Estimates, from a fitted model

# ML-estimated band gap [eV]
KCoS2 | 1.1
Ge2NI5 [P21/c] | 2.5
Tl2Sn0.98Si0.02As2S6 | 1.7
CsTcNBrO4 | 2.5
Na2Sr3Si2S8 | 3.9
Cs5GaSb2Se7 | 2.0
In0.8Ni0.2TaO4 [P2/c] | 4.2
V3Yb(SrO4)3 | 3.1
cubic RhAsS [P213, no. 198] | 1.3
TaPbSe3 | 0.25
Zr0.56Ti0.44SnSe3 | 0.77
Y3GaCuPd2Se11 | 0.9
K1.8Cd0.2CoSn3Se8 | 1.5
tetragonal BaMg2As2 [I4/mmm, no. 139] | 1.5
Al0.06Ga0.94Se | 2.1
Cs0.3K0.7SnI3 | 1.6
Ba4Ga8As15 | 0.9
CsMgH3 | 4.3
Eu2Mo0.03Te1.97O7 | 2.7
Cd0.1Ca0.9O | 5.7
Cs1.6K0.4NaYI6 | 3.7
Ca0.3Sr0.7TiO3 | 3.3
Pt0.95Te0.05S2 | 0.9
InMgO3 | 3.9
V1.88Ti0.12O3 | 0.41
Cu2MgGeS2.6Se1.4 | 2.2
Ba(LaSe2)2 | 2.2
Ca5Fe0.25Bi13.75O26 | 2.6
LuScS3 | 2.3
Sr2ZnBr2O2 | 3.6
MnZn2F6 | 6.6
SrCSNF | 4.3